Values estimated by a neural network for real and hypothetical materials (not first-principles results)

Y₂Ag₂GeAs₂O₈ [R3, No. 146] | ML-DFT (r2SCAN) | predicted Eg: 2.23 eV
Na3Ta3Zn2Si2N10 [P63/mmc], (11-28) surface | ML-r2SCAN+rVV10 | specific surface energy: 1.69 J/m2